Machine-learning estimates, not calculations

{"formula": "4H-SiC", "case": "Pt substituting for C paired with a Na atom at an interstitial site", "xc": "ML-predicted HSE06", "pair binding energy at total charge -1 [eV]": 1.49}
{"formula": "HfO2", "sg": "Pca21", "case": "nearest-neighbour pair of substitutional Lu on the Hf site and substitutional Zr on the Hf site", "xc": "ML-predicted HSE06", "defect-pair binding energy for Lu_Hf(-1) + Zr_Hf(0) → Lu_Hf–Zr_Hf(-1) [eV]": 0}